Estimated by a model fitted to DFT

compound; theory; remark; W_sep [J/m²]
hexagonal Pt2B(10-10)/cubic CoGa(110) interface; ML-r2SCAN+rVV10; -; 3.3
CsCl-type HoHg(111)/rhombohedral KNdTe2(0001) interface; ML-r2SCAN+rVV10; this method failed a lab check: work of separation; 0.7